{"formula": "orthorhombic Gd₂S₃", "sg": "Pnma", "xc": "ML-r²SCAN+rVV10 shifted to the HSE06 gap", "static refractive index n(0)": 2.72}
{"formula": "orthorhombic YCuSnTe₃", "sg": "Cmcm", "xc": "ML-r²SCAN+rVV10 shifted to the HSE06 gap", "static refractive index n(0)": 3.74}
{"formula": "trigonal LiHCeBr₆", "sg": "P-31c", "xc": "ML-r²SCAN+rVV10 shifted to the HSE06 gap", "static refractive index n(0)": 2.02}
{"formula": "PbZnF4", "sg": "P4/nmm", "xc": "ML-r²SCAN+rVV10 shifted to the HSE06 gap", "static refractive index n(0)": 1.72}
{"formula": "triclinic K₂Rb₄CuF₈", "sg": "P-1", "xc": "ML-r²SCAN+U shifted to the HSE06 gap", "static refractive index n(0)": 1.410}
{"formula": "triclinic C₄₀H₂₄S₂", "sg": "P-1", "xc": "ML-r²SCAN+rVV10 shifted to the HSE06 gap", "static refractive index n(0)": 2.19}
{"formula": "triclinic SbS₂F₄", "sg": "P-1", "xc": "ML-r²SCAN+rVV10 shifted to the HSE06 gap", "static refractive index n(0)": 1.87}
{"formula": "tetragonal H₅N₄O₄", "sg": "P-42₁m", "xc": "ML-r²SCAN+rVV10 shifted to the HSE06 gap", "static refractive index n(0)": 1.65}